Machine-learning estimates for real and hypothetical materials:

Task: estimate the ML-r2SCAN+rVV10 result for amorphous Hf66Si17Sc11Al6 oxide (remark: a learned potential made the glass).
Answer: energy of formation -3.57 eV per atom

Task: estimate the ML-r2SCAN+rVV10 result for LaIn3Se6 (P21/m).
Answer: CBM effective mass 0.190 m₀

Task: estimate the ML-r2SCAN result for Y2Ir2In3 (C2/m).
Answer: shear modulus μ 42.5 GPa

Task: estimate the ML-r2SCAN result for Y13Zn24Sn20Rh2 (P63/mmc).
Answer: enthalpy of formation -0.49 eV per atom

Q: What does ML-r2SCAN give for CaZrV2O7 (C2)?
A: The estimated band gap Eg is 0.34 eV.

Q: What does ML-r2SCAN give for the IrSc–a-HfO2 interface (remark: a learned potential made the glass; this method failed a lab check)?
A: The EWF is 3.62 eV.

Task: estimate the ML-DD-RSH-CAM result for a Se dopant on a Te site (SeTe) in Ca3TeO6 (P21/c) (remark: further charges may be stable).
Answer: acceptor level (-1/0) above Ev 4.73 eV

Q: What does ML-HSE06, on the structure from r2SCAN give for GdBe15CuAu3Se6O16 (R3)?
A: The optical dielectric constant ε∞ calculated with HSE06 is 4.54.